O$_5$Ti$_2$Tl$_2$ (C2/m, #12), (001) face by ML-r²SCAN+rVV10 -> surface energy 0.34 J/m2
YSc2Mg2 (Cmcm), (130) surface by ML-r2SCAN -> surface energy 1.12 J/m2
Be$_3$Te$_4$Zn (C2, #5), (210) face by ML-r2SCAN -> surface energy 0.41 J/m2
CaSb$_4$V$_3$ (Fmmm, #69), (001) face by ML-r2SCAN -> surface energy 0.49 J/m2